Estimated by a model fitted to DFT

Within surrogate r2SCAN+rVV10, the AuCu3-type TmIn₃(100)/cubic YMg(110) interface is found to have a work of separation of 2.1 J/m².

Within surrogate r2SCAN+rVV10, the trigonal CaMg₂Sb₂(0001)/tetragonal AgLaOS(102) interface is found to have a work of separation of 0.9 J/m².

Within surrogate r2SCAN+rVV10, Zr(0001) on Ga-terminated 211 MAX-structured Ti₂GaC(0001) (remark: this method has passed no lab check, and failed one on pairs that react) is found to have a work of separation of 3.7 J/m².

Within surrogate r2SCAN+rVV10, Cr(110) on M′-fergusonite-structured YTaO₄(−111) (remark: this method failed a lab check: a work of adhesion's change between two substrates) is found to have a work of separation of 1.7 J/m².